Estimates, from a fitted model

For each compound: ML-estimated energy gap [electron volts]; ML-estimated coefficient of linear thermal expansion [×10⁻⁶ K⁻¹]; ML-estimated highest optical phonon frequency [cm⁻¹]
Ba0.46La0.54FeO2.833 (barium lanthanum iron oxide), 2.1 11.5 677
Tl2PdS2, 0.74 17.4 333
Cs0.6Rb0.4SnI3 (cesium rubidium tin iodide), 1.4 32.4 108
SbSCl, 2.3 22.7 338
RbBaCO3F, 6.2 20.3 1445
Li2Ge2MnSe6, 1.9 11.9 370
KNbCuS3 (potassium niobium copper sulfide), 1.2 20.7 397
RbSr2F5, 10.2 22.5 344